Estimates, from a fitted model

# ML-estimated electronic dielectric constant; ML-estimated average atomic volume [Å³]
Nb2NiS5 | 22.7 18.30
KAlS2 (#15) | 3.60 25.3
Li3As4P3 | 8.5 20.2
Cd3Ag4Te5 | 9.1 28.2
P12Ru4Se | 16.3 15.24
P0.94As0.06 | 10.0 20.4
TbTiNbO6 | 4.86 12.17
Nd2BaO4 | 4.25 16.95
NaGaS2 | 4.25 22.3
CrAuF6 (Fm-3m) | 3.96 14.82
Cd2EuN2 | 10.4 16.12
Sr4EuB3O10 | 3.06 13.48
dithallium triselenide | 10.7 28.1
Ba2NiSe3 | 7.1 28.4
Na4Hg6Ge4Bi2Se19 | 7.6 26.9
NiWSe4 | 15.3 19.58
SmTaS4 | 8.8 21.5
CoAlF5 | 2.01 11.47
Ca0.2Mg0.8F2 | 1.89 11.50
CeMn4P12 | 20.9 14.45
CuIn1.5Sn0.5Se4 | 8.1 25.8
SrIn2B2O7 | 3.21 11.93
Nd2HfSe5 | 10.2 23.8
Zn3Rh4Se9 | 12.1 19.94
SrKF3 | 1.92 18.83
Fe2SbCl11 | 3.74 27.0
MgRuF6 (#148) | 2.40 12.73
TlCu1.7Ca0.3Se2 | 10.3 22.0
Li2TmF5 | 2.09 11.13
Lu1.94Gd0.06O3 | 3.63 14.18
EuDyO3 (Pnma) | 4.20 14.19
GeSe0.06O1.94 | 3.18 12.84